Approximate values: calculated results with some random noise added.

Note that the approximate HSE06 + SOC valence band offset ΔE_v (positive if lower in Hg0.3125Cd0.25Mg0.4375S0.75Se0.25) for InAs0.4375P0.5625/Hg0.3125Cd0.25Mg0.4375S0.75Se0.25 on InP(110) is about 1.13 eV.
Going by approximate r²SCAN+rVV10 with HSE06 band edges, the valence band offset ΔE_v (positive if lower in MoSe2) for the MoSe2/TeO2 vdW heterojunction (remark: this method failed a lab check: barrier for holes) should be about -1.3 eV.
If approximate DFT (r2SCAN) is used for Ni hopping between interstitial positions in aluminium oxide (#12, θ-phase, q = 0), the resulting E_m (3D, upper bound) is about 2.46 eV.
For the segregation energy from bulk GaN for the Al0.25Ga0.75N/GaN(0001) heterojunction with an interfacial Cu interstitial (2.85×10¹⁴ per cm²), the approximate hybrid DFT (HSE06) value is about -0.06 eV.
With exchange and correlation described by approximate r²SCAN+rVV10 with HSE06 band edges, the conduction band offset ΔE_c (positive if lower in WTeS) for the Mo0.5W0.5Se2/WTeS vdW heterojunction is about 0.7 eV.
The approximate r²SCAN+rVV10 with HSE06 band edges prediction for the n-type Schottky barrier of TiSi2(010) [Cmcm] on top of wolframite InNbO4(010) (remark: this method failed a lab check: a barrier's change between two metals on one substrate) is 0.4 eV.
Here the conduction band offset ΔE_c (positive if lower in Mo0.25W0.75Te2) for the PtSeS/Mo0.25W0.75Te2 vdW heterojunction is given by approximate r²SCAN+rVV10 with HSE06 band edges as about -1.0 eV.
The approximate r²SCAN (VASP, relaxed, spin orbit: False) result for the change in n-type Schottky barrier height of In for Si in plane 2 (site 4, with 1 Ti and 4 Si as neighbours) at a contact of amorphous Ti0.33Si0.67 on Si, sample 1 is about 0.16 eV.
Note on a La-for-Zr substitution adjacent to a Mg-for-Zr substitution in monoclinic zirconium oxide (#14) (remark: the host may rearrange around La_Zr–Mg_Zr(-1)): (−1/−3) CTL above the VBM with approximate PBE0 is 2.5 eV.
The entry for a (11-22) grain boundary in Ru with C in hole 2 and C in hole 3 records the approximate LDA (Quantum ESPRESSO, on a learned potential's structure) segregation energy normalised per defect as about -0.71 eV.
For a Si-for-In substitution adjacent to an O vacancy in bixbyite indium sesquioxide (#206), approximate DFT (r2SCAN) gives the minimum computed energy of the pair at 4.78 Å relative to the pair at its shortest separation (total charge +3) as about 1.64 eV.
Estimated energy of the highest saddle point for an impurity jump for Ge-vacancy-assisted migration of Ge-site O in germanium (#227, diamond-cubic, q = 0) (remark: At the lowest form or the saddle a carrier is only weakly bound, and spreads over much of the supercell) (approximate hybrid DFT (HSE06)): about 1.41 eV.
The approximate DFT (r2SCAN) unrelaxed interfacial separation energy per unit area for a Pd3Be gate on a-Al2O3 (remark: a learned potential made the glass) is about 1.6 J m-2.
